Learned estimates of DFT results for materials that may not exist (not first-principles results):

1. Zn (0001)/1L-InSe: ML-r2SCAN+rVV10 with HSE06 band edges (remark: this method failed a lab check) n-type barrier height 0.21 eV
2. Td-WTe2/1L-PdSe2: ML-r2SCAN+rVV10 with HSE06 band edges (remark: this method failed a lab check) n-type barrier height 1.09 eV
3. ZrC (100)/1L-MoSSe (S side down): ML-r2SCAN+rVV10 with HSE06 band edges (remark: this method failed a lab check) n-type barrier height 0.13 eV
4. TiN (110)/1L-PdSe2: ML-r2SCAN+rVV10 with HSE06 band edges (remark: this method failed a lab check) n-type barrier height 0.98 eV